Within ML-r²SCAN shifted to the HSE06 gap, indium molybdenum oxide (InMoO4) in P2_1/c is found to have a direct absorption coefficient at 589 nm of 6 per μm.

sodium thallium gadolinium chloride (NaTl2GdCl6) in P-1 was studied in ML-r²SCAN+U+rVV10 shifted to the HSE06 gap, where its direct absorption coefficient at 589 nm equals 0 per μm.

Ca2TeO5 in C2/c was studied in ML-r²SCAN shifted to the HSE06 gap, where its direct absorption coefficient at 589 nm equals 0 per μm.

Within ML-r²SCAN shifted to the HSE06 gap, actinium palladium platinum oxide (Ac2PdPtO6) in C2/m is found to have a direct absorption coefficient at 589 nm of 0 per μm.

Within ML-r²SCAN+rVV10 shifted to the HSE06 gap, K2CeAcSe4 in P2/m is found to have a direct absorption coefficient at 589 nm of 0 per μm.

Within ML-r²SCAN shifted to the HSE06 gap, intermetallic FrK7Sn8 in P4/m is found to have a direct absorption coefficient at 589 nm of 33 per μm.

Within ML-r²SCAN+rVV10 shifted to the HSE06 gap, cesium rubidium thallium bromide (CsRbTl2Br8) in I-4 is found to have a direct absorption coefficient at 589 nm of 0 per μm.

Within ML-r²SCAN shifted to the HSE06 gap, Sr8Pt3S8O14 in P2/c is found to have a direct absorption coefficient at 589 nm of 0 per μm.

Ba3CaP2I2 in Cm was studied in ML-r²SCAN+rVV10 shifted to the HSE06 gap, where its direct absorption coefficient at 589 nm equals 2 per μm.

K5Bi4InTeS9 in R3m was studied in ML-r²SCAN+rVV10 shifted to the HSE06 gap, where its direct absorption coefficient at 589 nm equals 0 per μm.

CsTaN2 in Fd-3m was studied in ML-r²SCAN shifted to the HSE06 gap, where its direct absorption coefficient at 589 nm equals 0 per μm.

Within ML-r²SCAN shifted to the HSE06 gap, Cu6CaTh(BO3)6 in R-3 is found to have a direct absorption coefficient at 589 nm of 0 per μm.

Within ML-r²SCAN shifted to the HSE06 gap + SOC, MnN2I2 in C2/m is found to have a direct absorption coefficient at 589 nm of 0 per μm.

sodium calcium aluminum antimonide (Na3Ca3AlSb4) in P6_3mc was studied in ML-r²SCAN+rVV10 shifted to the HSE06 gap, where its direct absorption coefficient at 589 nm equals 4 per μm.

C11H11NOCr2 in P-1 was studied in ML-r²SCAN+rVV10 shifted to the HSE06 gap, where its direct absorption coefficient at 589 nm equals 0 per μm.

TlSbS3 in R-3 was studied in ML-r²SCAN+rVV10 shifted to the HSE06 gap, where its direct absorption coefficient at 589 nm equals 8 per μm.

Ca6Lu2WSO14 in P2/m was studied in ML-r²SCAN shifted to the HSE06 gap, where its direct absorption coefficient at 589 nm equals 0 per μm.

Within ML-r²SCAN shifted to the HSE06 gap, K2SrTa6Cl18 in R-3 is found to have a direct absorption coefficient at 589 nm of 0 per μm.

Ba3Ti4Ta4O21 in Cm was studied in ML-r²SCAN shifted to the HSE06 gap, where its direct absorption coefficient at 589 nm equals 0 per μm.

Within ML-r²SCAN+rVV10 shifted to the HSE06 gap, La12H19P3O5 in C2 is found to have a direct absorption coefficient at 589 nm of 0 per μm.

Within ML-r²SCAN+U shifted to the HSE06 gap, bismuth manganese chromium oxide (BiMn3Cr4O12) in Im-3 is found to have a direct absorption coefficient at 589 nm of 0 per μm.

Within ML-r²SCAN+U shifted to the HSE06 gap, thallium magnesium chromium fluoride (TlMgCrF6) in Ima2 is found to have a direct absorption coefficient at 589 nm of 0 per μm.

copper palladium fluoride (CuPdF4) in P2_1/c was studied in ML-r²SCAN shifted to the HSE06 gap, where its direct absorption coefficient at 589 nm equals 0 per μm.

Within ML-r²SCAN+U shifted to the HSE06 gap, CuScGaO4 in P3m1 is found to have a direct absorption coefficient at 589 nm of 0 per μm.